A fitted model's guesses for known or invented materials (not simulated directly)

Calculations on the point defect S(Te) in Zn5Te4S (I-4) with ML-r2SCAN with HSE06 band edges (remark: further charges may be stable) yield a charge-state transition level (+/0) referenced to the VBM of 0.01 eV.

With ML-r2SCAN with HSE06 band edges, we obtain for the point defect N(O) in high-temperature monoclinic bismuth phosphate (remark: further charges may be stable) a charge-state transition level (+/0) referenced to the VBM of 0.74 eV.

Calculations on the point defect Sr(i) in Sr3AsF3 (P21/m) with ML-DD-RSH-CAM (remark: further charges may be stable) yield a charge-state transition level (+/0) referenced to the VBM of 2.79 eV.

With ML-HSE06, we obtain for the point defect Tm(Hg) in Mg2HgSe3 (Cc) (remark: further charges may be stable; 4f levels left out) a charge-state transition level (+/0) referenced to the VBM of 2.20 eV.

Calculations on P vacancy in ScP5 (P21/m) with ML-r2SCAN with HSE06 band edges (remark: further charges may be stable) yield a charge-state transition level (+/0) referenced to the VBM of 0.57 eV.

With ML-r2SCAN with HSE06 band edges, we obtain for the point defect Fr(i) in Fr3KBe16As12 (P4/mmm) (remark: further charges may be stable) a charge-state transition level (+/0) referenced to the VBM of 1.19 eV.

With ML-DD-RSH-CAM, we obtain for the point defect Sn(Te) in indium tellurate (P321) (remark: further charges may be stable) a charge-state transition level (+/0) referenced to the VBM of 1.43 eV.

Calculations on the point defect Al(Ge) in BeCdGe2Sb4 (I-4) with ML-HSE06 (remark: further charges may be stable) yield a charge-state transition level (+/0) referenced to the VBM of 0.01 eV.